# Machine-learning estimates for materials that may not exist

compound & space group & system & functional & result \\
\hline
Ag2Hf3OF12 & R-3m, #166 & at 300 K & ML-r2SCAN & isotopically pure lattice thermal conductivity 1.2 W/(m K) \\
Cs2Mg(SeO3)2 & R-3m, #166 & temperature: 300 & ML-r2SCAN & mean lattice thermal conductivity with one isotope of each element at 300 K by the Boltzmann equation in r2SCAN 2.0 W/(m K) \\
metaarsenic acid & C222, #21 & at 300 K & ML-r2SCAN+rVV10 & isotopically pure lattice thermal conductivity 6 W/(m K) \\
K2UNpS6 & P2_1/c, #14 & temperature: 300 & ML-r2SCAN+rVV10 & mean lattice thermal conductivity with one isotope of each element at 300 K by the Boltzmann equation in r2SCAN 1.6 W/(m K) \\